# Learned estimates of DFT results for possibly hypothetical materials

ML-DFT-r2SCAN gives Hf₂GeN in No. 194 an elastic constant (C13) of 142 GPa. ML-r²SCAN+rVV10 predicts that NbAuSe₄ in No. 59 has an elastic constant (C12) of 16 GPa.